Machine-learning estimates, not calculations

formula & functional & remark & ideal work of separation [J/m^2] \\
\hline
hexagonal ZrNi$_3$(0001)/hexagonal SrPd$_5$(11$\bar{2}$1) interface & ML-estimated r²SCAN+rVV10 & - & 3.37 \\
P6/mmm ScB2(11-20) on P213 PdGa(100) & ML-estimated r²SCAN+rVV10 & - & 2.65 \\
Ca(111)–BeAl$_2$O$_4$(101) interface & ML-estimated r²SCAN+rVV10 & this method failed a lab check: a work of adhesion's change between two substrates & 1.61 \\
orthorhombic Nb$_2$C(100)/tetragonal BaS$_3$(101) interface & ML-estimated r²SCAN+rVV10 & this method failed a lab check: work of separation & 3.19 \\